Compound, Functional, Remark, Schottky barrier Φn [eV]
single-layer ZrSe₂ on a Tl (0001) electrode, ML-r²SCAN+rVV10 with HSE06 band edges, this method failed a lab check, 0.2